Estimates, from a fitted model

# ML-estimated bandgap [eV]; ML-estimated thermal conductivity [W/(cm K)]; ML-estimated hardness [HV]
CaBe2Sb2 (space group P-3m1) | 0.69 0.075 433
TlH2(IO3)3 | 3.76 0.0074 209
AlLa4Te7 | 1.07 0.0075 232
NaSmSe2 | 2.85 0.0239 168
GeSe0.6S0.4 | 1.33 0.0139 131
La4Fe(AsS5)2 | 1.33 0.0115 272
Sr2SmInSe5 | 2.28 0.0075 249
K9Rb4Bi4O12 | 3.02 0.0090 153